# Learned estimates of DFT results for materials that may not exist

* Ba₂Er₂Tl₂SiAg₂Te₉ [No. 2]: ML-r2SCAN and r2SCAN+rVV10 static dielectric constant 19
* La2Bi4S9 [C2]: ML-r2SCANh static dielectric constant 46
* MnRu₄Ga₃(221) surface [No. 229]: ML-DFT (r2SCAN) work function 4.6 eV
* Tm₂Ni₂In(150) surface [No. 65]: ML-RPBE adsorption energy of O by RPBE -1.8 eV
* a-AsTe (atomic ratio As:Te = 71:29): ML-hybrid DFT (HSE06) (remark: a learned potential made the glass) estimated gap without tail states 1.4 eV
* amorphous SiO₂/HfO₂ with a mixed-oxide dipole layer (75% La, 25% Gd): ML-DFT (r2SCAN) (remark: a learned potential made the glass; this method failed a lab check; the HfO2 is largely crystalline) threshold shift -0.61 V
* Sr-ended SrZrO₃(101)/Fe(110) interface: ML-r2SCAN+rVV10 with HSE06 band edges electron barrier 1.3 eV
* CoNiSb(110) surface [No. 216]: ML-r2SCAN+rVV10 work function 4.7 eV
* SrAg₅Pd₇ [No. 44]: ML-DFT (r2SCAN) formation energy -0.2 eV/atom
* film of MgAu(100) on hexagonal Si₃N₄(0001): ML-r2SCAN+rVV10 with HSE06 band edges (remark: this method failed a lab check) electron barrier 3.8 eV
* P-4m2 AlInP2(100) [zincblende (110)] on Fm-3m Xe(111): ML-r2SCAN+rVV10 with HSE06 band edges valence offset (film less substrate) 2.5 eV
* amorphous SiO₂/HfO₂ with a mixed-oxide dipole layer (75% W, 25% Zr): ML-DFT (r2SCAN) (remark: a learned potential made the glass; this method failed a lab check; the HfO2 is largely crystalline) threshold shift -0.18 V
* Nb3V on amorphous SiO2: ML-DFT (r2SCAN) (remark: a learned potential made the glass) unrelaxed work of separation 2.3 J/m²
* Ba₂Na₂Sn₂B₄RuO₁₅ [No. 15]: ML-DFT (r2SCAN) electronic permittivity by r2SCAN 3.6
* Mn₂Co₃Zn [No. 10]: ML-DFT (r2SCAN) estimated band gap 0.0 eV
* Li4Fe5Ti2O12 [P21]: ML-r2SCAN+U estimated band gap 1.1 eV
* Li₃In₂Ge₄ [No. 194]: ML-r2SCAN, quasi-harmonic to first order mean linear thermal expansion at 300 K by r2SCAN 18 10⁻⁶/K
* Ni₂PuGa(211) surface [No. 123]: ML-r2SCAN+rVV10 work function 3.4 eV
* LaPd3 on GaN(000-1): ML-r2SCAN with HSE06 band edges (remark: this method failed a lab check) electron barrier 1.7 eV
* Ca₈Si₇GeAs₁₆ [No. 2]: ML-DFT (r2SCAN) formation energy -0.7 eV/atom
* WMoSe₂O₂ [No. 164], at a temperature of 300 K: ML-r2SCAN+rVV10 isotopically pure lattice thermal conductivity 68 W/(m K)
* Sc₈SnAs₂Se₅ [No. 8]: ML-DFT-LDA bulk modulus 91 GPa
* a-TaAsSe (atomic ratio Ta:As:Se = 40:27:33): ML-r2SCAN+rVV10 (remark: a learned potential made the glass) density 9.1 g/cm³
* Ir₂Co₄SiP(111) surface [No. 123]: ML-DFT (r2SCAN) work function 4.7 eV